# Surrogate-model predictions for real and hypothetical materials (not simulated directly)

| Compound | Symmetry | Case | Theory | Remark | Result |
|---|---|---|---|---|---|
| CoGe2As3 | Cc | - | ML-r2SCAN+rVV10 | - | elastic modulus 151 GPa |
| YAu3Ti2 | Cmmm | - | ML-r2SCAN | - | elastic stiffness constant C44 50 GPa |
| GdCuAl | P-62m | - | ML-r2SCAN | - | ratio of absorption cross-section to particle volume for a small sphere suspended in water at wavelengths of 700 to 1350 nm 5.2 μm²/μm³ |
| NaErO2 | C2/c | Cl substituting for O | ML-r2SCAN with HSE06 band edges | further charges may be stable; 4f levels left out | (0/+1) charge transition level below the CBM 0.2 eV |